Estimates, from a fitted model

Columns: ML-estimated cell parameter a [nm]; ML-estimated bulk modulus [GPa]; ML-estimated microhardness [GPa]
Br3CsGe0.75Sn0.25 [R3m] = 0.82 14.8 0.77
Mo5P2.5B0.5 [I4/mcm] = 0.81 265 13
TmBr3 [R-3] = 0.73 16.1 0.70
Yb3Si2Ni6 [Im-3m] = 0.77 130 5.9
TaGeCu2 [Fm-3m] = 0.570 164 4.3
Fe1.01Te0.23Se0.77 [P4/nmm] = 0.383 31.7 1.9
SiBiS3 [R-3] = 0.75 36.3 1.7
Yb2Ag4P3 [P-62m] = 0.64 86 3.4
BaRbF3 [Pm-3m] = 0.487 38.1 0.8
La1.67Ba0.33CuO4 [I4/mmm] = 0.408 126 6.8
DyIn5Cu [P4/mmm] = 0.447 64 1.8
CaLaNaH6 [P3] = 0.609 39.7 2.6
Ag0.94Na0.06NbO3 [R3c] = 0.548 142 5.2
Er1.5Yb1.5Mg0.5SnS7 [P63] = 1.04 69 4.0
Ba2TbRhO6 [Fm-3m] = 0.83 141 10
Ga2Ge4Pb3S14 [P321] = 0.87 34.4 2.5
CeAlNiH [P4/nmm] = 0.445 81 5.9
Li0.92Mg0.08Si6Ni6 [P6/mmm] = 0.69 164 10
ErFe4Cd3O12 [Im-3] = 0.81 186 9
CdIn4Cl6 [P4/mnc] = 0.94 19.5 0.55
LuIr2Si2Pt [I4/mmm] = 0.68 223 10
SrPrPO [P4/nmm] = 0.435 76 5.5
Mn2Si5 [P4/mbm] = 0.66 149 11
TeRu11Ti [I4/mmm] = 0.76 250 5.9
PdTe0.84Bi0.16 [P63/mmc] = 0.600 94 2.5
Hf0.08Zr4.92Ge3Ru0.5 [P63/mcm] = 0.81 126 9
Nd2Cu4Sn5 [I4mm] = 0.454 79 3.1
Cu0.5Pd1.5 [Pm-3m] = 0.371 177 1.5
PrMn2Ge2 [I4/mmm] = 0.410 86 4.7
PrAl2Si2 [P-3m1] = 0.423 80 4.8
Na2TiZr3O9 [P-3c1] = 0.68 129 7.7
SbTbZn [P63mc] = 0.435 65 3.0